compound; space group; method; ωp [eV]
MgNi₃Sn₄Sr₂; No. 115; ML-r2SCAN; 4.45
Al₆Cu₃Ir₃Pd₅Yb₉Zr₉; No. 174; ML-r2SCAN; 1.58
Ag₆La₂RuSc₄; No. 11; ML-r2SCAN; 2.47
C₂Hf₈N₈NaY; No. 10; ML-r2SCAN; 4.78